These calculated values have been blurred a little, so none is exact.

Property: E_form(vacancy); system: V(Ru)-mediated Mg(Ru) diffusion in Ru; approximate DFT-r2SCAN value: 2.7 eV.
Q: What is the approximate DFT-r2SCAN ε(+/0) − Ev for interstitial O in bixbyite In2O3 (Ia-3)? A: about 0.07 eV.
We report the approximate DFT-r2SCAN solute–vacancy binding energy Eb (Eb > 0 for attraction) for V(Rh)-mediated W(Rh) diffusion in Rh as -0.06 eV.
Within the approximate DFT-r2SCAN approximation, the upper bound on the 3D migration barrier for N migration by the interstitial mechanism in HfO2 (P21/c, monoclinic, charge -3) (remark: The r2SCAN search in 96 sites also met a path whose top is at only about 1.3 eV) takes the value about 2.96 eV.
Result for S on O's site next to Sn on Hf's site in monoclinic HfO2 (P21/c) (remark: a level of S_O–Sn_Hf may be missing), approximate DFT-HSE06 level, E_bind (S(O)[0] + Sn(Hf)[0] -> (S(O)-Sn(Hf))[0], positive means attraction): 0.6 eV.
The approximate DFT-HSE06 E_bind (neutral pair from neutral constituents, positive means attraction) for the Al(Y)–O(i) complex in bixbyite Y2O3 is 0.63 eV.
Next is the Ge(La)–O(i) complex in A-type La2O3 (remark: the host may rearrange around Ge_La–O_i(-3)), where approximate DFT-HSE06 puts the metastable Ec − ε(2−/3−) at about 2.7 eV.
Based on approximate r2SCAN (VASP, relaxed, spin orbit: False), the dopant segregation energy referenced to the bulk for In_Si at the a-Ti0.50Si0.50/Si contact (sample 7, plane 2, site 4, neighbours: 1 Ti, 4 Si) is estimated at -1.95 eV.
For reference, the approximate r2SCAN+rVV10 ideal work of separation for Fd-3m ZnGa2O4(100) deposited on Fd-3m Si(100) is 2.39 J/m².
The entry for substitutional N on Ge or Si sites at the Si/Si0.75Ge0.25(001) heterointerface (areal density 1.66 × 10¹⁴ cm⁻²) (remark: another sort of site lies lower; the alloy is an ordered stand-in; a nearly equal site gives another shift) records the approximate DFT-HSE06 energy to move the impurity from the Si0.75Ge0.25 interior to the silicon interior as 0.14 eV.
What does approximate DFT-r2SCAN give for the band offset shift (In0.5Al0.5P − In0.5Ga0.5P) of In0.5Al0.5P on (001) In0.5Ga0.5P with As substitution for P at the interface (areal density 0.78 × 10¹⁴ cm⁻²)? about -0.01 eV.
The grain boundary segregation energy per defect that approximate r2SCAN (VASP, on a learned potential's structure, mesh ang: 40) assigns to a Σ11(113) grain boundary in Cu with its tight atom taken out, in a 2-fold cell is 0.28 eV.
